Approximate values from a learned model (not first-principles results)

Q: What does ML-r²SCAN with HSE06 band edges give for substitutional magnesium on the indium site in double perovskite Sr2InNbO6 [P2_1/c] (under the most favorable growth conditions for the defect) (remark: further charges may be stable)?
A: The formation energy for E_F in the middle of the band gap is -0.5 eV.